Estimates, from a fitted model

# ML-estimated volume per atom [Å³]
Sr7V6H4O24, 13.62
orthorhombic Dy3InS6 (dysprosium indium sulfide) [#58], 22.1
Tb2CuSi4O12, 12.71
HoSi1.92Ge0.08Ru2, 16.27
La-Hf-Sn-Pd compound La14HfSn3Pd6, 29.5
Ho5Rh4P14 (holmium rhodium phosphide), 17.11
orthorhombic CuH6C2SO6 [#70], 9.61
Zn4.2FeSn1.8O8 (zinc iron tin oxide), 12.15
RbNiO3, 15.83
AlFeBiS4, 21.8
triclinic RbBaP3O9 [#2], 15.30
tetragonal AlBeRb4Ge4ClO12 [#82], 17.60
PbZnSe2O6, 15.14
KCaFeF6 (potassium calcium iron fluoride), 15.37
NaZn0.96Si0.04MoHO5 [Pnma], 12.73
NaMn3Zn2O8 (sodium manganese zinc oxide), 10.65
InSBr, 27.1
Li2Mg3Se4 (lithium magnesium selenide), 22.4
Ga2P3H6Ru3O9, 11.56
Dy-Cd-Sn compound DyCdSn, 25.1
YCu3B2, 12.39
BeCa2Ge2O7, 12.44
Cs2SrCr2H4O10, 15.28
LiSbHgF8, 13.56
ZrCuI (zirconium copper iodide), 23.6
H2INaO5, 11.47
Y6Ba3GeTe12S2, 32.2
NaSi18C14O40, 15.70
Ag2Pd3Se (silver palladium selenide), 16.45
trigonal SnAs2H2O6 [#164], 13.03
PrGdO3 (praseodymium gadolinium oxide), 15.10
PtLaK2Cs3Br12, 37.3